## rhombohedral Ba3Rh7Sb2 (R-3m)
ML-DFT (r2SCAN) results
interband ε2 (0.5 eV): 65

## trigonal PbYInCl6 (P-31c)
ML-r2SCAN+rVV10 shifted to the HSE06 gap results
birefringence at long wavelengths: 0.037

## Y3TeCl7 (P3m1)
ML-r2SCAN shifted to the HSE06 gap with spin–orbit coupling results
refractive index at 589 nm (along c): 1.95

## trigonal FrAgB2Cl8 (P-3)
ML-r2SCAN+rVV10 shifted to the HSE06 gap results
refractive index at 589 nm (along c): 1.76